Surrogate-model predictions for real and hypothetical materials (not calculations)

Formula  Symmetry  Case  Method  Remark  Result
KTi2N3  I4/mmm  -  ML-DFT (PBEsol)  -  shear modulus 72 GPa
Rh6Ga5Bi  P-6  -  ML-r2SCAN meta-GGA  -  bulk resistivity at room temperature 17.0 μΩ·cm
CdIn4As4S  R3m  Te substitutional on As (Te_As)  ML-r2SCAN with HSE06 band edges  further charges may be stable  acceptor ionization energy (0/−1) 0.99 eV
Li2Ga6C5  P1  neutral Ga vacancy defect (v_Ga), μ_Ga at the Ga-rich limit  ML-r2SCAN meta-GGA  -  E_form 2.43 eV
InClF2  Imma  -  ML-r2SCAN+rVV10  -  conduction-band effective mass 0.45 m₀
Y24Cu7NiO48  P-1  (-111) surface, from the bulk band edges  ML-r2SCAN meta-GGA  -  ionization energy 5.76 eV
Cs4Cd3AuCl9  Pnma  -  ML-r2SCAN and r2SCAN+rVV10  -  static dielectric constant ε0 7.6
Ba6Sr9B5Sb5P10  Pc  -  ML-r2SCAN+rVV10  -  formation enthalpy -1.13 eV atom⁻¹
Th2Pd2Si  C2/c  (101) surface  ML-r2SCAN meta-GGA  -  r2SCAN-calculated carbon adsorption energy ΔE_C 1.48 eV
orthorhombic Ca2Sn(001)/β-TeO3(0001) junction, lattice match 2  -  -  ML-r2SCAN+rVV10 with HSE06 band edges  -  ΔEv (Ca2Sn relative to TeO3) 3.41 eV
Li13ZnScZr6N14  P3  neutral N vacancy, N-rich  ML-r2SCAN meta-GGA  -  E_form 4.12 eV
Fm-3m ThO2(110) on P-4m2 Si3Ge(112) [diamond structure (110)], fit 2  -  -  ML-r2SCAN+rVV10 with HSE06 band edges  -  ΔEv (ThO2 relative to Si3Ge) -4.10 eV
Pb2Zn3I8  P21/m  neutral Pb vacancy defect (v_Pb), μ_Pb at the Pb-rich limit  ML-r2SCAN+rVV10  -  E_form 2.22 eV
SrCo2SiC  Cmcm  (112) surface  ML-r2SCAN meta-GGA  -  surface energy σ 1.23 J/m²
junction between YSc0.5Al0.5O3 and KSb0.5Ta0.5O3 grown on Na0.5Ag0.5SbO3(001)  -  -  an ML model of a dielectric-dependent hybrid+SOC  this method failed a lab check  ΔEc (KTa0.5Sb0.5O3 relative to YAl0.5Sc0.5O3) -1.73 eV
Zr6Sb2As  Amm2  -  ML-r2SCAN meta-GGA  -  bulk modulus B0 123 GPa